a-SiO₂/a-HfO₂ interface with Pr–Sc oxide interlayer (cation ratio 75:25) / ML-DFT (r2SCAN) (remark: a learned potential made the glass; this method failed a lab check; the HfO2 is largely crystalline) / shift in threshold voltage -0.518 V
Zr₂ZnSb₃ (zirconium zinc antimonide) in P4̄m2 / ML-DFT (r2SCAN) / electrical resistivity at 300 K 40.8 micro-ohm cm
CuGeAsSe in P4̄3m / ML-DFT (r2SCAN) / effective hole mass 0.48 m₀
Ca₂GeS₄ in Imma / ML-DFT (r2SCAN) / clamped-ion dielectric permittivity ε(∞) 5.14
intermetallic MoNiPd in Imm2, (103) slab / ML-DFT (r2SCAN) / surface energy per unit area 2.37 J m-2
tin monosulfide in P6₃/mmc, (101̄1) slab / ML-DFT (r2SCAN) / surface energy per unit area 0.12 J m-2
CaMg₄ZnN₄ (calcium magnesium zinc nitride) in P3̄1m, (112̄1) slab / ML-DFT (r2SCAN) / ionization potential (IP) 3.33 eV
film of amorphous AlHoO₃ on monolayer MoTe₂ / ML-r2SCAN with hybrid band edges (remark: a learned potential made the glass; this method failed a lab check; 4f levels left out) / conduction band offset (AlHoO₃ relative to MoTe₂) 2.38 eV
AlSCl in Pnnm, (010) slab / ML-r2SCAN+rVV10 / ionization potential (IP) 7.71 eV
a-As₀.₁₆Te₀.₁₂Se₀.₇₂ / ML-hybrid DFT (HSE06) (remark: a learned potential made the glass) / predicted band gap (tail states excluded) 1.87 eV
PrMgPSO in R3m, O-site vacancy / ML-hybrid DFT (HSE06) (remark: further charges may be stable; 4f levels left out) / (0/-) thermodynamic transition level above the valence band edge 1.85 eV
Mg2SbN3 in Cmc21, C on Sb's site / ML-r2SCAN with HSE06 band edges (remark: further charges may be stable) / (+/0) thermodynamic transition level above the valence band edge 0.62 eV
PdTh2Se4 in Fdd2 / ML-r2SCAN+rVV10 / effective hole mass 0.97 m₀
a-Ge₀.₂Si₀.₁₄Te₀.₆₆ / ML-r2SCAN+rVV10 (remark: a learned potential made the glass) / mass density 4.94 g cm⁻³
Mn2TeSe in Cm / ML-r2SCAN+rVV10 / elastic shear modulus 11.0 GPa
NiH30C24S2N12 in P21 / ML-r2SCAN+rVV10 / effective hole mass 10.1 m₀